Machine-learning estimates

We ran ML-r2SCAN on orthorhombic Sr4B3Zn(001) (space group #25) and found that its adsorption energy of O by r2SCAN is -2.41 eV.

When the (001) surface of LaMg2Bi2 (space group P-3m1) is calculated with ML-RPBE, the adsorption energy of S by RPBE is -1.45 eV.